Approximate values from a learned model (not first-principles results):

* Sr6GaSb5 (P63/mcm): ML-r2SCAN shifted to the HSE06 gap long-wavelength refractive-index anisotropy 0.189
* KAuPuSe3 (Cmcm): ML-r2SCAN+rVV10 shifted to the HSE06 gap long-wavelength refractive-index anisotropy 0.84
* Sr3CeCrS6 (No. 167): ML-r2SCAN+rVV10 shifted to the HSE06 gap long-wavelength refractive-index anisotropy 0.140
* B6Cl12N2 (No. 2): ML-r2SCAN+rVV10 shifted to the HSE06 gap long-wavelength refractive-index anisotropy 0.135
* Rb3CeSc3Se8 (No. 166): ML-r2SCAN+rVV10 shifted to the HSE06 gap long-wavelength refractive-index anisotropy 0.257
* Na2PdZnF8 (No. 2): ML-r2SCAN shifted to the HSE06 gap long-wavelength refractive-index anisotropy 0.107
* C9H14Cl3SnN (No. 40): ML-r2SCAN+rVV10 shifted to the HSE06 gap long-wavelength refractive-index anisotropy 0.123
* KBiZnTe3 (No. 63): ML-r2SCAN+rVV10 shifted to the HSE06 gap long-wavelength refractive-index anisotropy 0.59
* BaPtMoO6 (No. 5): ML-r2SCAN shifted to the HSE06 gap long-wavelength refractive-index anisotropy 0.242
* (ClH4)3Y2(PO4)3 (No. 15): ML-r2SCAN shifted to the HSE06 gap long-wavelength refractive-index anisotropy 0.032
* Be12H14Cl4N2Pt (No. 2): ML-r2SCAN+rVV10 shifted to the HSE06 gap long-wavelength refractive-index anisotropy 0.104
* KNaCrSe4 (P3m1): ML-r2SCAN shifted to the HSE06 gap long-wavelength refractive-index anisotropy 0.225
* Fr3KAg2As2 (No. 6): ML-r2SCAN+rVV10 shifted to the HSE06 gap long-wavelength refractive-index anisotropy 0.32
* CsLi3PuBiSe7 (No. 63): ML-r2SCAN+rVV10 shifted to the HSE06 gap long-wavelength refractive-index anisotropy 0.36
* Co(NpO3)2 (No. 4): ML-r2SCAN shifted to the HSE06 gap long-wavelength refractive-index anisotropy 0.128
* Tl2HgGeSe4 (No. 121): ML-r2SCAN+rVV10 shifted to the HSE06 gap long-wavelength refractive-index anisotropy 0.169
* Sr12As3Se4S2F3 (Cmcm): ML-r2SCAN+rVV10 shifted to the HSE06 gap long-wavelength refractive-index anisotropy 0.046
* SrCdF4 (No. 141): ML-r2SCAN shifted to the HSE06 gap long-wavelength refractive-index anisotropy 0.0019
* InNaNpF6 (No. 163): ML-r2SCAN shifted to the HSE06 gap long-wavelength refractive-index anisotropy 0.0151
* NaZnAs (No. 129): ML-r2SCAN shifted to the HSE06 gap long-wavelength refractive-index anisotropy 0.231
* ZnTlMoCl6 (No. 149): ML-r2SCAN+U shifted to the HSE06 gap long-wavelength refractive-index anisotropy 0.0174
* TlTaF6 (R-3): ML-r2SCAN shifted to the HSE06 gap long-wavelength refractive-index anisotropy 0.0123
* Y4N2O3 (No. 12): ML-r2SCAN shifted to the HSE06 gap long-wavelength refractive-index anisotropy 0.059
* Ta2Al2Zn3NiO12 (No. 123): ML-r2SCAN shifted to the HSE06 gap long-wavelength refractive-index anisotropy 0.0250
* C2F10CdCl4N2 (P21/c): ML-r2SCAN+rVV10 shifted to the HSE06 gap long-wavelength refractive-index anisotropy 0.169
* Rb2NaBiBr6 (No. 14): ML-r2SCAN+rVV10 shifted to the HSE06 gap long-wavelength refractive-index anisotropy 0.0066
* LiCuNi2V2O8 (No. 12): ML-r2SCAN+rVV10 shifted to the HSE06 gap long-wavelength refractive-index anisotropy 0.203
* Mg4GeSe6 (No. 9): ML-r2SCAN+rVV10 shifted to the HSE06 gap long-wavelength refractive-index anisotropy 0.028
* B4H5Br3O5 (No. 36): ML-r2SCAN+rVV10 shifted to the HSE06 gap long-wavelength refractive-index anisotropy 0.091
* RbLiCeF6 (P42nm): ML-r2SCAN shifted to the HSE06 gap long-wavelength refractive-index anisotropy 0.032
* Na2Li4Np2GeBr14 (No. 146): ML-r2SCAN shifted to the HSE06 gap long-wavelength refractive-index anisotropy 0.0113
* Dy3H10HgI3N (P21/c): ML-r2SCAN+rVV10 shifted to the HSE06 gap long-wavelength refractive-index anisotropy 0.103